Output of a DFT surrogate for possibly hypothetical materials

* lithium orthophosphate in Pmn2_1, No. 31, lithium-site magnesium (MgLi): ML-HSE (remark: further charges may be stable) transition level above valence band (0/-1) 7.86 eV
* a-AuGeSbTe (atomic ratio Au:Ge:Sb:Te = 60:15:13:12): ML-r2SCAN with HSE06's shift (remark: a learned potential made the glass; this method failed a lab check) estimated Tauc gap 1.57 eV
* ZnAsTe in P2_1/c, No. 14: ML-r²SCAN estimated band gap 0.97 eV
* a-GeSbS (atomic ratio Ge:Sb:S = 36:10:54): ML-r²SCAN (remark: a learned potential made the glass) static dielectric constant 15.6
* Y3V4P4O2 in I4/mmm, (001) surface: ML-r²SCAN work function 3.03 eV
* potassium tetrafluorocuprate(II) in I4/mmm, No. 139: ML-r2SCAN+U and HSE06 static permittivity 6.14
* Mg2Zn3TeS4 in I-4m2, No. 119, tellurium vacancy defect (VTe): ML-DD-RSH-CAM (remark: further charges may be stable) transition level above valence band (0/-1) 2.33 eV
* (110)-oriented YZn surface in Pm-3m, No. 221: ML-RPBE adsorption energy of H by RPBE -0.65 eV